Task: estimate the ML-r2SCAN result for MgNb2N3 (magnesium niobium nitride) in #62.
Answer: formation energy -1.3 eV per atom

Task: estimate the ML-r2SCAN+rVV10 result for P63mc ZnS(10-10) on P63/mmc MoSe2(0001) (remark: this method failed a lab check).
Answer: work of separation 0.3 J/m²